* orthorhombic PbZrO3(001) on a zinc-blende ZnTe(100) substrate: ML-r²SCAN+rVV10 with HSE06 band edges band offset VBM(PbZrO3) − VBM(ZnTe) -1.56 eV
* MoSi (space group P4/nmm): ML-r²SCAN shear modulus μ 161 GPa
* Al (space group P63/mmc), dilute Ag solute: ML-r²SCAN enthalpy of solution from the pure element 0.28 eV
* Zr3Co8Al (space group R3m): ML-r²SCAN estimated energy gap 0.00 eV
* ordered Rb0.5Na0.5Nb3O8 (space group P21): ML-r²SCAN+U and HSE06 static dielectric constant ε0 47.6
* Ca2Th3Fe10Ge5C5 (space group P63/mmc): ML-r²SCAN Drude plasma frequency 1.26 eV
* SiAsSe (space group C2/m), for T = 300 K: ML-r²SCAN+rVV10 κ_lat without phonon-isotope scattering 9.8 W/(m K)
* amorphous Si:H (93 at.% Si and 7 at.% H, density 2.312 g/cm³): ML-r²SCAN (remark: a learned potential made the glass) DC dielectric constant 16.2
* pyroxene-type BiGaO3(100) grown on tetragonal Sr2TiO4(001): ML-r²SCAN+rVV10 (remark: this method failed a lab check) work of separation (WoS) 1.39 J/m2
* Ho (space group P4132), dilute Mn solute: ML-r²SCAN enthalpy of solution from the pure element 0.48 eV
* PbTi0.25Ge0.75O3/LaGa0.5In0.5O3 on CaTiO3(001): an ML model of a dielectric-dependent hybrid with spin–orbit coupling (remark: this method failed a lab check) band offset CBM(LaGa0.5In0.5O3) − CBM(PbTi0.25Ge0.75O3) 1.80 eV
* La4Sn5CuCd4In8Ga2S24 (space group P-4), neutral V_Sn, in the tin-rich limit: ML-r²SCAN E_form 0.31 eV
* CsTi2RhO6 (space group P-3), (0001) surface: ML-r²SCAN ionization energy 2.90 eV
* Er5Si3 contact to Ge(001): ML-r²SCAN with HSE06 band edges (remark: this method failed a lab check; 4f levels left out) Schottky barrier Φn 0.29 eV
* Ti3Pd5 contact to Si(001), with As segregation: ML-r²SCAN with HSE06 band edges (remark: this method failed a lab check) Schottky barrier Φn 0.45 eV
* Rb2Ba2U2GeSe11 (space group Pc), (1 0 -1) face: ML-r²SCAN+rVV10 E_surf 0.36 J/m2